However they are worded, all statements below give machine-learned estimates of the named method's results, not calculations or measurements. Some random noise has been added.

Method: ML-estimated r2SCAN+rVV10; property: relaxed adhesion energy (work per area to split the interface, minimized over which surface keeps the impurity); structure: the Pt(001)/HfO2(101) (tetragonal zirconia type) interface after the addition of a sheet density of 4.5e14 Si atoms per cm² (remark: this method failed a lab check: a work of adhesion's change between two substrates); value: 1.8 J/m2.
For vanadium replacing La complexed with Zn replacing Al in rhombohedral lanthanum aluminium oxide (#167), the binding energy E$_b$ for neutral defects (positive means attraction) expected from ML-estimated HSE06 is about 4.5 eV.
Using ML-estimated HSE06, we find that the sequential binding energy (energy with which the preformed neutral cluster holds one further neutral interstitial) for the W_i defect held at a monovacancy with four Zn substituted in its first shell in diamond cubic Si is 1.68 eV.
The entry for As on Ge's site next to interstitial O in diamond-cubic Ge (Fd-3m) records the ML-estimated HSE06 binding energy (isolated defects minus complex) for neutral pair from neutral constituents as 0.6 eV.
In the ML-estimated HSE06 description of a complex of Ta at an interstitial site and a Ca substitutional in diamond-cubic germanium (Fd-3m), the E_bind (positive means attraction) for neutral defects is about 2.12 eV.
[ML-estimated r2SCAN] The interface segregation energy for the Ge_Si substitutional defect at the interface that Si(110) forms with La (remark: an idealized interface) is -0.51 eV.
According to ML-estimated r2SCAN, the segregation energy (energy change on moving the dopant from inside the semiconductor to its most stable interface site) for the B interstitial at the interface between RhSi and Si(001) (remark: an idealized interface) equals about -3.6 eV.
In the case of fluorine at an interstitial site adjacent to fluorine at an interstitial site (F_i–F_i) in diamond cubic silicon (Fd-3m), the E_bind for neutral pair from neutral constituents (isolated defects minus complex) from ML-estimated HSE06 is about 0.9 eV.
The ML-estimated HSE06 prediction for the binding energy (positive if they attract) (between neutral defects) of a substitutional indium impurity at the silicon site neighboring a substitutional aluminum impurity at the silicon site in zinc-blende Si0.5Ge0.5 (#216, an ordered alloy) is about 0.16 eV.
Our ML-estimated HSE06 estimate of the binding energy (positive if they attract) (between neutral defects) for N on P's site next to interstitial Fe in zinc-blende InP (F-43m) is 1.1 eV.
The binding energy for neutral defects (isolated defects minus complex) that ML-estimated HSE06 assigns to an yttrium monovacancy complexed with substitutional manganese on the yttrium site in C-type Y2O3 is about 2.13 eV.
[ML-estimated HSE06] The pairing energy (energy cost of separating the pair) for neutral pair from neutral constituents for a defect pair of a Li substitutional and a Be substitutional in Ge is 1.4 eV.
In ML-estimated HSE06, the binding energy (neutral pair from neutral constituents, > 0 is attractive) associated with interstitial Cl next to interstitial Sc in cubic Sc2O3 (Ia-3) is 4.7 eV.
